These calculated values have been blurred a little, so none is exact.

Applied to 1L-GaS/1L-SiH, approximate r2SCAN+rVV10 with HSE06 band edges gives the CBM of GaS relative to SiH as -0.93 eV.
In the case of I4$_1$md NbAs(103)/P6$_3$/mmc Mg$_3$BN$_3$(10$\bar{1}$0) (remark: this method failed a lab check: a barrier's change between two metals on one substrate), the Schottky barrier height for holes from approximate r2SCAN+rVV10 with HSE06 band edges is 1.71 eV.
For Si on Sb's site next to Te on Sb's site in zinc-blende GaSb (F-43m), the E$_{bind}$ for neutral defects (positive if bound) expected from approximate HSE06 hybrid DFT is about 0.77 eV.
When substitutional Cl on the C site adjacent to a Si vacancy in 4H-SiC (remark: v_Si can rearrange into a lower defect) is treated with approximate HSE06 hybrid DFT, the E$_{bind}$ for neutral defects (positive if bound) is about 7.00 eV.
System: La on Ca's site next to interstitial F in CaF2 (Fm-3m) (remark: the host may rearrange around La_Ca–F_i(-1)); functional: approximate PBE0; E(0/-) - E$_{VBM}$: about 9.75 eV.
For the E$_{bind}$ for (Ti$_{Si}$-V$_{Si}$)$^{0}$ from Ti$_{Si}^{0}$ + V$_{Si}^{0}$ (positive if bound) for substitutional Ti on the Si site adjacent to a Si vacancy in beta-Si$_3$N$_4$ (remark: Ti_Si–v_Si(0) can rearrange into a lower defect; the host may rearrange around Ti_Si–v_Si(0); Ti_Si–v_Si can rearrange into a lower defect; v_Si can rearrange into a lower defect), the approximate r2SCAN meta-GGA value is 0.54 eV.
Within approximate r2SCAN meta-GGA, the W$_{sep}$ (unrelaxed) for a-HfO$_2$ with a crystalline TaWN$_2$ overlayer, interfacial oxygen 7 nm⁻² (remark: a learned potential made the glass) comes to about 5.18 J/m^2.
Property: segregation energy E$_{seg}$ from the In$_{0.5}$Al$_{0.5}$As interior; system: Bi_As or Bi_P at the In$_{0.5}$Al$_{0.5}$As/InP(001) interface (1.43×10¹⁴ cm⁻²); approximate r2SCAN meta-GGA value: about 0.0 eV.
The approximate r2SCAN with HSE06 band edges Schottky barrier height for holes for VP on SiGe(110) (remark: this method failed its lab check) is 0.53 eV.
Going by approximate HSE06 hybrid DFT, the segregation energy E$_{seg}$ from the Si$_{0.75}$Ge$_{0.25}$ interior for N in place of Ge or Si at the interface of Si on Si0.75Ge0.25(001) (1.66×10¹⁴ per cm²) (remark: another sort of site lies lower; the alloy is an ordered stand-in; a nearly equal site gives another shift) should be 0.0 eV.
Entry for interstitial C (C$_{i}$) diffusion in hexagonal BN (P6$_3$/mmc, #194, net charge 0, unpaired electrons: 2): approximate r2SCAN meta-GGA upper bound on the 3D migration barrier = 2.31 eV.
Estimated E$_{bind}$ for p-type limit, E$_F$ = E$_v$ (positive if bound) for substitutional Ge on the Al site adjacent to substitutional Ge on the Al site in wurtzite AlN (approximate HSE06 hybrid DFT): 0.0 eV.
The entry for interstitial B (B$_{i}$) diffusion in ordered ferroelectric Hf$_{0.5}$Zr$_{0.5}$O$_2$ (Pc, #7, singly negative) records the approximate HSE06 hybrid DFT migration barrier along [0 0 1] as 1.61 eV.
